## monolayer WSi2N4 on Ca2N
ML-r2SCAN+rVV10 results
unrelaxed separation energy per unit area: 0.77 J m-2